Wherever a method is named below, the value is a machine-learned estimate of what it would give, not a calculation or measurement. Some random noise has been added.

Turning to the NiAl(110)/Si-ended CoSi(111) (FeSi structure) interface with an amount of H equivalent to 0.82 ML (remark: not checked against measurements), the ML-predicted r2SCAN relaxed film-substrate work of separation amounts to 1.1 J/m2.
For a system consisting of the Co interstitial sitting between the Sb film and the SiGe(110) surface (remark: an idealized interface), the ML-predicted r2SCAN best-site segregation energy is about -0.88 eV.
With ML-predicted HSE06, the neutral-pair binding energy (positive when the pair is more stable than its separate neutral parts) for the 1NN complex of N at an interstitial site with the P-on-Ga substitution in zinc-blende GaSb is 2.0 eV.
ML-predicted HSE06 puts the defect-defect binding energy for the first-neighbour pair formed by Re at a site normally held by B and a vacancy on the N sublattice in cubic BN (remark: all defects neutral) at 4.2 eV.
